monoclinic CsMnHP3O10 (C2, #5) / ML-r2SCAN+U / lattice vibrational free energy at 600 K 2 meV/atom
tetragonal CaHfV2O8 (I-4m2, #119) / ML-r2SCAN / lattice vibrational free energy at 600 K -36 meV/atom